Estimated by a model fitted to DFT

crystal; theory; remark; result
P63/mmc WS2(0001)/I-42d AgGaTe2(103); ML-predicted r2SCAN+rVV10; -; work per unit area to separate the interface into two free surfaces 0.22 J m-2
I4/mcm Zr2Ni(110)/P63/mmc MoTe2(0001); ML-predicted r2SCAN+rVV10; this method failed a lab check: work of separation; work per unit area to separate the interface into two free surfaces 1.46 J m-2
Cmcm TiSi2(010)/Cc Ga2S3(010); ML-predicted r2SCAN+rVV10; this method failed a lab check: work of separation; work per unit area to separate the interface into two free surfaces 1.27 J m-2
Ca(001) on NbN(001) (rock salt structure); ML-predicted r2SCAN+rVV10; this method has passed no lab check, and failed one on pairs that react; reversible work per unit area to separate the interface into two free surfaces 1.35 J m-2
P63/mmc Mg(10-11)/C2/m SrBi2O4(100); ML-predicted r2SCAN+rVV10; this method failed a lab check: work of separation; work per unit area to separate the interface into two free surfaces 0.43 J m-2
C2/m Sr2Ru3O10(100)/P63/mmc Nb4AlC3(0001); ML-predicted r2SCAN+rVV10; -; work per unit area to separate the interface into two free surfaces 3.79 J m-2
Fm-3m Pt(100)/Cmcm Y3Ge4(001); ML-predicted r2SCAN+rVV10; -; work per unit area to separate the interface into two free surfaces 4.38 J m-2
Fm-3m Li2Te(111)/P-3m1 Tm2O2S(0001); ML-predicted r2SCAN+rVV10; -; work per unit area to separate the interface into two free surfaces 0.59 J m-2
P4mm PbTiO3(100)/R3c Ag3AsSe3(11-20); ML-predicted r2SCAN+rVV10; -; work per unit area to separate the interface into two free surfaces 0.5 J m-2
P21/m Ir4Si5(10-1)/P-3m1 MgI2(0001); ML-predicted r2SCAN+rVV10; this method failed a lab check: work of separation; work per unit area to separate the interface into two free surfaces 0.27 J m-2
P-6m2 NbN(10-10) on F-43m AlSb(111)B; ML-predicted r2SCAN+rVV10; this method failed a lab check: work of separation; work per unit area to separate the interface into two free surfaces 0.87 J m-2
P2/c YTaO4(010)/R-3m B6P(10-11); ML-predicted r2SCAN+rVV10; -; work per unit area to separate the interface into two free surfaces 2.02 J m-2
R-3 CaPtF6(01-12)/I-42d AgAlSe2(103); ML-predicted r2SCAN+rVV10; -; work per unit area to separate the interface into two free surfaces 0.64 J m-2
P63/mmc Ti2InN(10-10)/Im-3m Ta(100); ML-predicted r2SCAN+rVV10; -; work per unit area to separate the interface into two free surfaces 2.44 J m-2
Pm-3m ScF3(110)/I-42d AgInS2(110); ML-predicted r2SCAN+rVV10; -; work per unit area to separate the interface into two free surfaces 0.91 J m-2
P63/mmc BN(0001)/P-3m1 BaMg2Bi2(0001); ML-predicted r2SCAN+rVV10; -; work per unit area to separate the interface into two free surfaces 0.37 J m-2